Compound & Space group & System & Theory & Electron affinity [eV] \\
\hline
RbGeF$_{5}$ (001) & P2/m & from the bulk band edges & ML-HSE & 1.81 \\
LiSi$_{2}$N$_{3}$ (310) & Cmc2$_{1}$ & from the bulk band edges & ML-HSE & 0.45 \\